Output of a DFT surrogate for known or invented materials:

ML-r²SCAN gives amorphous Sb67Sc15Ta12La6 oxynitride with 12% N (remark: a learned potential made the glass) an energy of formation per atom of -2.0 eV/atom. ML-r2SCAN+D3 gives Ga–Mg–Te glass (26 at.% Ga, 14 at.% Mg and 60 at.% Te) (remark: a learned potential made the glass) an energy of formation per atom of -0.4 eV/atom. ML-r²SCAN gives SiAlLaYOx glass (Si:Al:La:Y = 37:37:18:8) (remark: a learned potential made the glass) an energy of formation per atom of -3.2 eV/atom. ML-r2SCAN+D3 predicts that Ge–Si–Te–S glass (48 at.% Ge, 9 at.% Si, 12 at.% Te and 31 at.% S) (remark: a learned potential made the glass) has an energy of formation per atom of -0.1 eV/atom. ML-r2SCAN+D3 gives amorphous As40S35Se25 (remark: a learned potential made the glass) an energy of formation per atom of 0.0 eV/atom. ML-r²SCAN gives Si-Al-O-N glass (cation ratio Si:Al = 86:14, N/(N+O) = 0.19) (remark: a learned potential made the glass) an energy of formation per atom of -2.5 eV/atom. ML-r²SCAN predicts that LaSiTiOx glass (La:Si:Ti = 67:21:12) (remark: a learned potential made the glass) has an energy of formation per atom of -3.5 eV/atom. ML-r²SCAN predicts that Te-Sc-O-N glass (cation ratio Te:Sc = 94:6, N/(N+O) = 0.15) (remark: a learned potential made the glass) has an energy of formation per atom of -1.4 eV/atom. ML-r2SCAN+D3 gives As–Se–S glass (19 at.% As, 54 at.% Se and 27 at.% S) (remark: a learned potential made the glass) an energy of formation per atom of 0.0 eV/atom. ML-r²SCAN predicts that AlSiTiOx glass (Al:Si:Ti = 66:31:3) (remark: a learned potential made the glass) has an energy of formation per atom of -3.0 eV/atom. ML-r²SCAN predicts that SiAlLaOx glass (Si:Al:La = 39:33:28) (remark: a learned potential made the glass) has an energy of formation per atom of -3.2 eV/atom. ML-r²SCAN predicts that amorphous Ta74Sr15Sb11 oxide (remark: a learned potential made the glass) has an energy of formation per atom of -2.9 eV/atom. ML-r2SCAN+D3 gives amorphous Sb17Ga6Se58Te19 (remark: a learned potential made the glass) an energy of formation per atom of -0.1 eV/atom. ML-r²SCAN predicts that SiAlScOx glass (Si:Al:Sc = 62:26:12) (remark: a learned potential made the glass) has an energy of formation per atom of -3.0 eV/atom. ML-r²SCAN gives LaTiOx glass (La:Ti = 53:47) (remark: a learned potential made the glass) an energy of formation per atom of -3.3 eV/atom. ML-r2SCAN+D3 predicts that amorphous Ga37Te43S20 (remark: a learned potential made the glass) has an energy of formation per atom of -0.4 eV/atom.